Q: What does ML-r2SCAN with HSE06 band edges give for a Zn-on-Ag antisite defect (Zn_Ag) in AgZnAlH6 (silver zinc aluminum hydride) (Cmc2_1) (remark: further charges may be stable)?
A: The (+1/0) thermodynamic transition level below the conduction band edge is 0.6 eV.

Q: What does ML-hybrid DFT (HSE06) give for a substitutional Mg impurity at the Cu site (Mg_Cu) in CuPbSF (P4/nmm) (remark: further charges may be stable)?
A: The (+1/0) thermodynamic transition level below the conduction band edge is 0.0 eV.

Task: estimate the ML-r2SCAN with HSE06 band edges result for a substitutional W impurity at the Mg site (W_Mg) in MgZn2Se3 (magnesium zinc selenide) (Cc) (remark: further charges may be stable).
Answer: (+1/0) thermodynamic transition level below the conduction band edge 1.0 eV

Task: estimate the ML-hybrid DFT (HSE06) result for a substitutional P impurity at the Si site (P_Si) in SiS2 (Ibam) (remark: further charges may be stable).
Answer: (+1/0) thermodynamic transition level below the conduction band edge 1.8 eV

Task: estimate the ML-hybrid DFT (HSE06) result for Zr on Y's site in Y2O2S (P-3m1) (remark: further charges may be stable).
Answer: (+1/0) thermodynamic transition level below the conduction band edge 0.5 eV

Task: estimate the ML-hybrid DFT (HSE06) result for a substitutional N impurity at the O site (N_O) in rock salt MgO (remark: further charges may be stable).
Answer: (+1/0) thermodynamic transition level below the conduction band edge 5.4 eV

Q: What does ML-r2SCAN with HSE06 band edges give for S on Cl's site in SrCaGa2Cl10 (P4/mnc) (remark: further charges may be stable)?
A: The (+1/0) thermodynamic transition level below the conduction band edge is 3.9 eV.

Q: What does ML-hybrid DFT (HSE06) give for La on Ba's site in BaZrN2 (P4/nmm) (remark: further charges may be stable)?
A: The (+1/0) thermodynamic transition level below the conduction band edge is 0.0 eV.

Q: What does ML-r2SCAN with HSE06 band edges give for Mg on S's site in AgMgPS4 (Pna21) (remark: further charges may be stable)?
A: The (+1/0) thermodynamic transition level below the conduction band edge is 1.8 eV.

Task: estimate the ML-hybrid DFT (HSE06) result for the As vacancy (V_As) in BiAlAs2 (bismuth aluminum arsenide) (P-4m2) (remark: further charges may be stable).
Answer: (+1/0) thermodynamic transition level below the conduction band edge 0.3 eV

Q: What does ML-DD-RSH-CAM give for a substitutional Al impurity at the Mg site (Al_Mg) in MgBaAsF (P4/nmm) (remark: further charges may be stable)?
A: The (+1/0) thermodynamic transition level below the conduction band edge is 0.1 eV.

Task: estimate the ML-hybrid DFT (HSE06) result for H on O's site in Mg5Pb3O11 (P-1) (remark: further charges may be stable).
Answer: (+1/0) thermodynamic transition level below the conduction band edge 0.0 eV